1. KBr in #225: ML-r2SCAN+rVV10 Debye temperature from the first moment of the phonon density of states 180 K
2. SnBeN$_{2}$ in #33: ML-r²SCAN Debye temperature from the first moment of the phonon density of states 917 K
3. CoCuGeO$_{4}$ in #74: ML-r2SCAN+U Debye temperature from the first moment of the phonon density of states 746 K
4. NiBaSbF in #4: ML-r2SCAN+rVV10 Debye temperature from the first moment of the phonon density of states 282 K
5. Bi3GaSe6 in R3m: ML-r2SCAN+rVV10 Debye temperature from the first moment of the phonon density of states 214 K
6. Au$_{5}$La in #216: ML-r²SCAN Debye temperature from the first moment of the phonon density of states 152 K
7. Y$_{6}$SO$_{12}$ in #148: ML-r²SCAN Debye temperature from the first moment of the phonon density of states 711 K
8. Mg$_{7}$HgTe$_{8}$ in #216: ML-r2SCAN+rVV10 Debye temperature from the first moment of the phonon density of states 287 K
9. orthorhombic SnMgN$_{2}$: ML-r²SCAN Debye temperature from the first moment of the phonon density of states 755 K
10. Cr$_{2}$CuCaBa$_{2}$H$_{14}$ in #15: ML-r2SCAN+U Debye temperature from the first moment of the phonon density of states 1515 K
11. YTb$_{3}$H$_{8}$I$_{4}$ in #164: ML-r2SCAN+rVV10 Debye temperature from the first moment of the phonon density of states 1008 K
12. Zr$_{2}$PN in #63: ML-r²SCAN Debye temperature from the first moment of the phonon density of states 551 K
13. Cs2LaSn2PoP2S13 in C2: ML-r2SCAN+rVV10 Debye temperature from the first moment of the phonon density of states 397 K
14. Sn$_{2}$Ga$_{2}$Sr in #164: ML-r²SCAN Debye temperature from the first moment of the phonon density of states 217 K
15. Zn$_{2}$Ca$_{2}$P$_{3}$ in #12: ML-r2SCAN+rVV10 Debye temperature from the first moment of the phonon density of states 385 K
16. Na2MnF6 in Fm-3m: ML-r2SCAN+U Debye temperature from the first moment of the phonon density of states 548 K